Estimates from a network trained on simulations:

formula & symmetry & functional & electron effective mass [mₑ] \\
\hline
Cu2Mg3NpSe6 & C2/m & ML-r²SCAN & 7.7 \\